Estimated by a model fitted to DFT

Task: estimate the ML-predicted HSE06 hybrid DFT result for Sc on Si's site next to Sc on Si's site in Si2N2O [Cmc21].
Answer: pair binding energy for Sc_Si^{1-} + Sc_Si^{1-} ⇌ (Sc_Si-Sc_Si)^{2-} (positive = bound) -0.74 eV

Q: What does ML-estimated HSE06 hybrid DFT give for a Ca–vacancy defect pair (Ca_Mg–V_O) in B1 magnesia?
A: The pair binding energy for EF at the CBM (positive = bound) is 0.1 eV.

Q: What does ML-estimated HSE06 hybrid DFT give for a P substitutional on Si adjacent to a vanadium interstitial defect in alpha-quartz silicon dioxide?
A: The pair binding energy for P_Si^{1-} + vanadium_i^{0} ⇌ (P_Si-vanadium_i)^{1-} (positive = bound) is 1.55 eV.

Task: estimate the estimated HSE06 hybrid DFT result for a S–S defect pair (S_C–S_C) in 4H-carborundum.
Answer: pair binding energy for S_C^{1+} + S_C^{1+} ⇌ (S_C-S_C)^{2+} (positive = bound) 0.28 eV

Q: What does ML-predicted HSE06 hybrid DFT give for a Be–N defect pair (Be_Ga–N_i) in β-gallia [No. 12] (remark: shallow levels aren't counted)?
A: The (2+/1+) double donor level above the valence band is 0.77 eV.

Task: estimate the surrogate HSE06 hybrid DFT result for an In–P defect pair (In_Si–P_Si) in zircon-type hafnium orthosilicate (remark: shallow levels aren't counted).
Answer: (2-/4-) transition level below the conduction band 0.48 eV

Task: estimate the surrogate HSE06 hybrid DFT result for a S–W defect pair (S_Ge–W_Ge) in diamond-cubic germanium [No. 227].
Answer: pair binding energy for neutral defects (positive = bound) 1.36 eV

Q: What does surrogate HSE06 hybrid DFT give for a Re–Si defect pair (Re_Ti–Si_Sr) in tetragonal strontium titanium oxide (remark: shallow levels aren't counted)?
A: The (2+/1+) double donor level above the valence band is 2.98 eV.

Q: What does surrogate HSE06 hybrid DFT give for Co_i migration in InGaAs2 [No. 115] (ordered zinc-blende, neutral)?
A: The migration barrier is 0.28 eV.

Task: estimate the ML-estimated HSE06 hybrid DFT result for an In substitutional on La adjacent to a vanadium interstitial defect in hexagonal lanthanum(III) oxide [No. 164] (remark: shallow levels aren't counted).
Answer: (3+/2+) triple donor level above the valence band 2.85 eV

Q: What does estimated r2SCAN meta-GGA give for Pt_i migration in BN (boron nitride) [No. 216] (zinc-blende, +1 charge state)?
A: The migration barrier is 1.31 eV.

Task: estimate the ML-HSE06 hybrid DFT result for a C–P defect pair (C_Al–P_O) in alpha-aluminium oxide.
Answer: pair binding energy for C_Al^{3-} + P_O^{1-} + 2 e⁻ ⇌ (C_Al-P_O)^{6-} (positive = bound) 1.13 eV